Crystal, Theory, Remark, Energy of formation from the elements [eV/atom]
amorphous Ge46Ti38Nb16 oxide, ML-r²SCAN+rVV10, a learned potential made the glass, -2.48